cobalt aluminide (110) on top of ThH2-structured diplatinum silicide (101) by ML-r2SCAN+rVV10 (remark: this method failed a lab check) -> work of separation 3.14 J/m²
Nb(110) on Ni2Si(100) (Co2Si structure) by ML-r2SCAN+rVV10 (remark: this method failed a lab check) -> work of separation 4.33 J/m²
palladium (001) on top of titanium dioxide (001) (brookite type) by ML-r2SCAN+rVV10 (remark: this method failed a lab check) -> work of separation 1.34 J/m²
Al(111) on Y2O3(110) (bixbyite structure) by ML-r2SCAN+rVV10 (remark: this method failed a lab check) -> work of separation 1.22 J/m²